Values estimated by a neural network for known or invented materials.

Crystal & Symmetry & Theory & Conduction spin splitting coefficient α [eV Å] \\
\hline
C$_{14}$H$_{19}$ISe$_{2}$ & P$\bar{1}$ & ML-r2SCAN+SOC & 0.000 \\
K$_{2}$LiBe$_{6}$F$_{15}$ & P6$_{3}$/m & ML-r2SCAN+SOC & 0.000 \\
TbTiO3F & I-43m & ML-r2SCAN+SOC & 0.004 \\
K2WO2S2 & C2/m & ML-r2SCAN+SOC & 0.000 \\
Ca3MgCu2I4O4 & Pm & ML-r2SCAN+SOC & 0.148 \\
AgTi$_{2}$IrO$_{6}$ & R3 & ML-r2SCAN+SOC & 0.139 \\
LiCd2ClO6 & R-3 & ML-r2SCAN+SOC & 0.000 \\
Ba$_{3}$LaScS$_{6}$ & R$\bar{3}$c & ML-r2SCAN+SOC & 0.000 \\
Y5O4(TeO3)2Br3 & C2/m & ML-r2SCAN+SOC & 0.000 \\
LaMg$_{3}$InAs$_{4}$ & Pnma & ML-r2SCAN+SOC & 0.000 \\
Cs2HfI4Br2 & Imm2 & ML-r2SCAN+SOC & 0.115 \\
Nb$_{2}$O$_{5}$ & P2/m & ML-r2SCAN+SOC & 0.000 \\